Values estimated by a neural network for materials that may not exist.

* Ge/Al<sub>0.625</sub>Ga<sub>0.375</sub>As<sub>0.5625</sub>P<sub>0.4375</sub> heterojunction grown on GaAs(001): ML-HSE06 + SOC (remark: this method failed a lab check) VBM of Ge relative to Al<sub>0.625</sub>Ga<sub>0.375</sub>As<sub>0.5625</sub>P<sub>0.4375</sub> 1.13 eV
* Al0.1875Ga0.8125As0.625P0.375/In0.4375Al0.4375Ga0.125As on GaAs(001): ML-HSE06 + SOC (remark: this method failed a lab check) VBM of Al<sub>0.1875</sub>Ga<sub>0.8125</sub>As<sub>0.625</sub>P<sub>0.375</sub> relative to In<sub>0.4375</sub>Al<sub>0.4375</sub>Ga<sub>0.125</sub>As -0.12 eV
* GaSb<sub>0.4375</sub>As<sub>0.5625</sub>/Ge<sub>0.875</sub>Si<sub>0.125</sub> heterojunction grown on Ge(110): ML-HSE06 + SOC (remark: this method failed a lab check) VBM of GaAs<sub>0.5625</sub>Sb<sub>0.4375</sub> relative to Si<sub>0.125</sub>Ge<sub>0.875</sub> 0.09 eV
* Si<sub>0.15625</sub>Ge<sub>0.8125</sub>Sn<sub>0.03125</sub>/Si heterojunction grown on Si<sub>0.1875</sub>Ge<sub>0.8125</sub>(001): ML-HSE06 + SOC (remark: this method failed a lab check) VBM of Si<sub>0.15625</sub>Ge<sub>0.8125</sub>Sn<sub>0.03125</sub> relative to Si 0.53 eV
* In<sub>0.25</sub>Al<sub>0.75</sub>As<sub>0.375</sub>P<sub>0.625</sub>/Al<sub>0.5</sub>Ga<sub>0.5</sub>As<sub>0.375</sub>Sb<sub>0.625</sub> heterojunction grown on GaAs(001): ML-HSE06 + SOC (remark: this method failed a lab check) VBM of In<sub>0.25</sub>Al<sub>0.75</sub>As<sub>0.375</sub>P<sub>0.625</sub> relative to Al<sub>0.5</sub>Ga<sub>0.5</sub>As<sub>0.375</sub>Sb<sub>0.625</sub> -1.27 eV
* AlSb/In<sub>0.25</sub>Al<sub>0.75</sub>As<sub>0.25</sub>Sb<sub>0.75</sub> heterojunction grown on InP(001): ML-HSE06 + SOC (remark: this method failed a lab check) VBM of AlSb relative to In<sub>0.25</sub>Al<sub>0.75</sub>As<sub>0.25</sub>Sb<sub>0.75</sub> 0.01 eV
* AlSb/Al0.25Ga0.75As0.625Sb0.375 on GaAs(001): ML-HSE06 + SOC (remark: this method failed a lab check) VBM of AlSb relative to Al<sub>0.25</sub>Ga<sub>0.75</sub>As<sub>0.625</sub>Sb<sub>0.375</sub> 0.27 eV
* Zn<sub>0.5625</sub>Cd<sub>0.4375</sub>S<sub>0.125</sub>Se<sub>0.875</sub>/In<sub>0.0625</sub>Al<sub>0.875</sub>Ga<sub>0.0625</sub>As heterojunction grown on InP(001): ML-HSE06 + SOC (remark: this method failed a lab check) VBM of Zn<sub>0.5625</sub>Cd<sub>0.4375</sub>S<sub>0.125</sub>Se<sub>0.875</sub> relative to In<sub>0.0625</sub>Al<sub>0.875</sub>Ga<sub>0.0625</sub>As -0.62 eV
* Ga<sub>0.375</sub>In<sub>0.625</sub>As/Hg<sub>0.125</sub>Cd<sub>0.375</sub>Mg<sub>0.5</sub>S heterojunction grown on In<sub>0.375</sub>Ga<sub>0.625</sub>As(001): ML-HSE06 + SOC (remark: this method failed a lab check) VBM of In<sub>0.625</sub>Ga<sub>0.375</sub>As relative to Hg<sub>0.125</sub>Cd<sub>0.375</sub>Mg<sub>0.5</sub>S 1.70 eV
* CdSe<sub>0.5</sub>S<sub>0.5</sub>/In<sub>0.1875</sub>Ga<sub>0.8125</sub>As<sub>0.25</sub>Sb<sub>0.75</sub> heterojunction grown on GaSb(001): ML-HSE06 + SOC (remark: this method failed a lab check) VBM of CdS<sub>0.5</sub>Se<sub>0.5</sub> relative to In<sub>0.1875</sub>Ga<sub>0.8125</sub>As<sub>0.25</sub>Sb<sub>0.75</sub> -1.49 eV
* Ga<sub>0.125</sub>In<sub>0.875</sub>As/Al<sub>0.5</sub>Ga<sub>0.5</sub>As<sub>0.4375</sub>Sb<sub>0.5625</sub> heterojunction grown on Ge(110): ML-HSE06 + SOC (remark: this method failed a lab check) VBM of In<sub>0.875</sub>Ga<sub>0.125</sub>As relative to Al<sub>0.5</sub>Ga<sub>0.5</sub>As<sub>0.4375</sub>Sb<sub>0.5625</sub> -0.15 eV
* Ge/Ge<sub>0.28125</sub>Si<sub>0.71875</sub> heterojunction grown on InP(001): ML-HSE06 + SOC (remark: this method failed a lab check) VBM of Ge relative to Si<sub>0.71875</sub>Ge<sub>0.28125</sub> 0.39 eV
* Al<sub>0.25</sub>Ga<sub>0.75</sub>As<sub>0.8125</sub>Sb<sub>0.1875</sub>/AlAs heterojunction grown on InP(001): ML-HSE06 + SOC (remark: this method failed a lab check) VBM of Al<sub>0.25</sub>Ga<sub>0.75</sub>As<sub>0.8125</sub>Sb<sub>0.1875</sub> relative to AlAs 0.57 eV
* In0.25Al0.75As0.375P0.625/GaAs0.4375Sb0.5625 on ZnTe(001): ML-HSE06 + SOC (remark: this method failed a lab check) VBM of In<sub>0.25</sub>Al<sub>0.75</sub>As<sub>0.375</sub>P<sub>0.625</sub> relative to GaAs<sub>0.4375</sub>Sb<sub>0.5625</sub> -0.80 eV
* Hg<sub>0.0625</sub>Zn<sub>0.625</sub>Cd<sub>0.3125</sub>S/In<sub>0.5</sub>Al<sub>0.5</sub>As<sub>0.1875</sub>P<sub>0.8125</sub> heterojunction grown on Ge(110): ML-HSE06 + SOC (remark: this method failed a lab check) VBM of Hg<sub>0.0625</sub>Zn<sub>0.625</sub>Cd<sub>0.3125</sub>S relative to In<sub>0.5</sub>Al<sub>0.5</sub>As<sub>0.1875</sub>P<sub>0.8125</sub> -0.89 eV
* In<sub>0.5</sub>Al<sub>0.25</sub>Ga<sub>0.25</sub>P/ZnS<sub>0.25</sub>Se<sub>0.5625</sub>Te<sub>0.1875</sub> heterojunction grown on Si<sub>0.375</sub>Ge<sub>0.625</sub>(001): ML-HSE06 + SOC (remark: this method failed a lab check) VBM of In<sub>0.5</sub>Al<sub>0.25</sub>Ga<sub>0.25</sub>P relative to ZnS<sub>0.25</sub>Se<sub>0.5625</sub>Te<sub>0.1875</sub> 0.04 eV